Properties predicted by machine learning for materials that may not exist:

With ML-r²SCAN+rVV10, we obtain for Zn (101̄0)/1L PtS₂ an unrelaxed work of separation W_sep of 0.5 J/m^2.
With ML-r²SCAN+rVV10, we obtain for Ir (111)/1L ZrSe₂ an unrelaxed work of separation W_sep of 1.4 J/m^2.
Calculations on Cd (101̄0)/1L GeSe with ML-r²SCAN+rVV10 yield an unrelaxed work of separation W_sep of 0.5 J/m^2.
Calculations on Ta (100)/1L GaSe with ML-r²SCAN+rVV10 yield an unrelaxed work of separation W_sep of 5.4 J/m^2.
Calculations on W (111)/1L α-In₂Se₃ (tetrahedral In down) with ML-r²SCAN+rVV10 yield an unrelaxed work of separation W_sep of 4.8 J/m^2.
Calculations on Rh (100)/1L InSe with ML-r²SCAN+rVV10 yield an unrelaxed work of separation W_sep of 1.9 J/m^2.
With ML-r²SCAN+rVV10, we obtain for ZrN (100)/1L SnSe₂ an unrelaxed work of separation W_sep of 2.4 J/m^2.
With ML-r²SCAN+rVV10, we obtain for monolayer WSi2N4 on PtTe an unrelaxed work of separation W_sep of 0.3 J/m^2.